Estimates, from a fitted model

# ML-estimated band gap [electron volts]; ML-estimated atomic volume [Å³ per atom]; ML-estimated rigidity modulus [GPa]
Cu2GeSe2.64S0.36 is 1.00, 21.2, 25
Cs3Bi0.99Sb1.01Br9 is 2.38, 38.5, 7.3
BaSCl is 2.97, 28.7, 16
Sb4Br1.9Cl0.1O5 is 2.82, 20.5, 16
Tm0.48VLu0.52O4 is 3.64, 12.93, 55
Cu1.8Cr0.2O is 2.18, 12.53, 26
Rb2KBiBr1.59I4.41 is 2.04, 43.8, 6.2
LiSc3GeS6 is 2.06, 19.85, 34
CrNa(TeS3)2 is 1.27, 23.4, 15
Hg3(OI)2 is 2.21, 25.2, 10
Nd2MnGe2Te6O is 0.76, 27.9, 20
Ge0.99Si0.01O2 is 4.81, 11.61, 60
Ba0.9Ca0.1O is 4.18, 20.5, 37
CrSbTe3 is 0.08, 28.1, 19
Nd2VCoO6 is 0.57, 11.77, 62
CuIn0.98Ga0.02S2 is 1.51, 21.1, 26
Nd1.98Lu0.02Ge2O7 is 4.94, 13.36, 55
NaLu2Cl7 is 6.63, 27.0, 10
TaFe3O7 is 2.01, 11.34, 73
tetragonal BaLi1.6Au0.4GeSe4 (I-42m, No. 121) is 1.95, 25.6, 17
Ti2Co2S2O5 is 1.30, 12.53, 56
SnIO is 2.22, 25.8, 15
Dy3Fe13Te2O30 is 1.87, 11.33, 72
Rb2SiSe3 is 2.71, 33.3, 7.2
Pt0.97S1.84O0.16 is 0.94, 18.43, 34
HgNbN2 is 1.29, 14.07, 59
CsY0.98Lu0.02HgSe3 is 2.51, 30.7, 16
P2Sr0.5Cd0.5O6 is 5.87, 12.86, 35
CaBiSO is 1.33, 21.3, 24
Pr3Cr4S16Cl is 1.21, 20.6, 27
Zn0.12Cd0.88Te is 1.59, 32.7, 15
Tl0.92In0.8Sn0.08Se2 is 1.69, 28.3, 13